Learned estimates of DFT results for known or invented materials:

We ran ML-r²SCAN+rVV10 on Y as a dilute alloying solute in Te [R-3m, #166] and found that its enthalpy of dissolution of the solute from its elemental form is -3.13 eV.